# Predictions of a model fitted to DFT for real and hypothetical materials (not simulated directly)

ML-r2SCAN with HSE06's shift predicts that amorphous Te$_{40}$Ge$_{28}$Sb$_{19}$Si$_{13}$ (remark: a learned potential made the glass; this method failed a lab check) has a predicted E$_{Tauc}$ of 0.51 eV. ML-r2SCAN with HSE06 band edges predicts that Si (111) with an YRh$_5$ overlayer (remark: this method failed a lab check) has an n-type SBH of 0.55 eV. ML-r2SCAN+rVV10 gives monoclinic HfSe$_3$ (101) deposited on zircon-type YVO$_4$ (110) (remark: this method failed a lab check) a W$_{sep}$ of 0.38 J m⁻². ML-r²SCAN gives Hg and K on each other's sites in orthorhombic K$_2$HgSiS$_4$ in Pmn2$_1$, No. 31 (charge: 0) an antisite pair formation energy (nearby sites) of 1.24 eV. ML-HSE06 gives monoclinic Fe$_3$(OH)$_9$·H$_2$O in P2$_1$, No. 4 a predicted band gap of 3.74 eV. ML-r²SCAN gives orthorhombic Hf$_3$Sc$_{28}$Ti$_3$Cu$_{14}$ in Amm2, No. 38 a B$_0$ of 79 GPa. ML-r2SCAN+rVV10 with HSE06 band edges predicts that the KCl (001) (rock salt type)/Pt (111) interface has an n-type SBH of 3.73 eV. ML-r²SCAN gives rhombohedral Li$_6$BaCd$_2$O$_6$ in R$\bar{3}$, No. 148 a static ε$_r$ of 15.1. ML-r2SCAN+rVV10 predicts that Pb(001) on GeO2(100) (rutile structure) (remark: this method failed a lab check) has a W$_{sep}$ of 0.43 J m⁻². ML-r2SCAN with HSE06 band edges gives N on O's site in Ge2WO6 in Cc (remark: further charges may be stable) an acceptor ionization energy (0/-1) of 0.94 eV. ML-r2SCAN+rVV10 predicts that the (10$\bar{1}$2) facet of trigonal SrCaAg$_2$Sb$_2$ in P$\bar{3}$m1, No. 164 has a workfunction of 3.48 eV. ML-r²SCAN predicts that amorphous B$_2$O$_3$-SiO$_2$-Ta$_2$O$_5$-CaO (molar ratio 46:30.6:15.3:8.1) (remark: a learned potential made the glass) has a total dielectric constant (electronic + ionic) of 6.27. ML-r²SCAN gives orthorhombic CrCoIr$_2$ in Cmcm, No. 63 a plasma frequency of 4.19 eV. ML-r2SCAN+rVV10 with HSE06 band edges predicts that the stannite Ag$_2$ZnSnS$_4$ (001)/cubic ZnSe (111)A heterojunction, coincidence cell 2 has a VBO (film relative to the substrate) of -0.69 eV. ML-r2SCAN+rVV10 with HSE06 band edges predicts that a cubic TiRu (110)/rhombohedral TlBiTe$_2$ (10$\bar{1}$4) stack (remark: this method failed a lab check) has an n-type SBH of -0.39 eV. ML-r²SCAN gives the (103) facet of tetragonal CuNb$_2$Rh$_2$ in I4/mmm, No. 139 a workfunction of 4.20 eV. ML-r2SCAN+rVV10 predicts that amorphous Ti52Bi48 oxide (remark: a learned potential made the glass) has a density ρ of 6.65 g/cc. ML-r2SCAN+rVV10 predicts that monoclinic TiTa$_2$Se$_4$ in C2/m, No. 12 (remark: without LO-TO splitting) has a maximum zone-center phonon frequency (no LO-TO splitting) of 275 cm^-1. ML-HSE06 predicts that monoclinic Ba$_{21}$ScZn$_{28}$Os$_{29}$ in P2/m, No. 10 has a predicted band gap of 0.00 eV. ML-r2SCAN+U predicts that the (101) facet of tetragonal NaGaCr$_2$O$_4$ in I$\bar{4}$2m, No. 121 (from the bulk band edges) has an ionisation energy of 3.68 eV. ML-r²SCAN predicts that amorphous Zn$_{0.48}$Zr$_{0.27}$Ta$_{0.25}$O$_{1.04}$N$_{0.4}$ (remark: a learned potential made the glass) has a total dielectric constant (electronic + ionic) of 21.3. ML-r²SCAN predicts that the (101) facet of orthorhombic Mg$_3$Co$_2$Ru in Pnma, No. 62 has a CO adsorption energy using the regularized-restored SCAN (r²SCAN) functional of -1.90 eV. ML-HSE06 predicts that cubic Sr$_4$Sb$_6$O$_{19}$ in I23, No. 197 has a predicted band gap of 3.25 eV. ML-r²SCAN gives the (112) facet of orthorhombic Ti$_3$Cu$_4$ in Immm, No. 71 a workfunction of 4.11 eV.